Surrogate-model predictions

The K-vacancy pair (Kᵢ–V_O) in β-gallium(III) oxide was studied in ML-predicted DFT-HSE06, where its E_bind (Fermi energy at mid-gap, positive means attraction) equals -0.49 eV.

The Nb-Na pair (NbB–NaB) in boron nitride (space group F4̄3m, #216) was studied in surrogate DFT-HSE06, where its E_bind (Na_B (q = -1) + Nb_B (q = +2) → (Na_B-Nb_B) (q = +1), positive means attraction) equals 2.4 eV.

Within ML-DFT-HSE06, the K-vacancy pair (Kᵢ–V_Ga) in gallium arsenide is found to have an E_bind (V_Ga (q = -1) + Kᵢ (q = +1) → (V_Ga-Kᵢ) (q = 0), positive means attraction) of 0.76 eV.

Within ML-predicted DFT-HSE06, Ba on In's site next to O on P's site in zinc-blende InP (space group F-43m) is found to have an E_bind (Ba_In (q = -1) + O_P (q = +1) → (Ba_In-O_P) (q = 0), positive means attraction) of 1.47 eV.

Within surrogate DFT-HSE06, S on Si's site next to interstitial Li in 3C-SiC (space group F-43m) is found to have an E_bind (Fermi energy at the conduction band edge, positive means attraction) of 0.68 eV.

Bi interstitial migration in silicon (q = -1) was studied in ML-predicted DFT-r2SCAN, where its migration barrier equals 1.22 eV.

The vacancy-N pair (VHf–NO) in monoclinic hafnia was studied in ML-DFT-HSE06, where its E_bind (N_O (q = +3) + V_Hf (q = 0) → (N_O-V_Hf) (q = +3), positive means attraction) equals 5.97 eV.

The Ni-Cl pair (Niᵢ–Clᵢ) in tungstenite (tungsten disulfide) (space group P6₃/mmc, #194) was studied in surrogate DFT-HSE06, where its E_bind (neutral pair from neutral constituents, positive means attraction) equals 0.38 eV.

Ge on Al's site next to Ta on Al's site in alpha-Al2O3 (space group R-3c) was studied in estimated DFT-HSE06, where its E_bind (Ge_Al (q = +1) + Ta_Al (q = +1) → (Ge_Al-Ta_Al) (q = +2), positive means attraction) equals -0.3 eV.

Within ML-estimated DFT-HSE06, N on S's site next to P on Mo's site in 2H-MoS2 (space group P63/mmc) is found to have an E_bind (Fermi energy at mid-gap, positive means attraction) of -0.29 eV.

Within ML-DFT-HSE06, the Cu-Ti pair (Cuᵢ–Ti_Si) in sinoite (disilicon dinitride oxide) (remark: shallow levels aren't counted) is found to have a (-2/-3) CTL above the VBM of 6.54 eV.

Within ML-estimated DFT-HSE06, the vacancy-vacancy pair (VIn–VGa) in IGZO (space group P2/m, #10) (alloy in an ordered configuration) is found to have an E_bind (V_Ga (q = -3) + V_In (q = -3) → (V_Ga-V_In) (q = -6), positive means attraction) of -2.15 eV.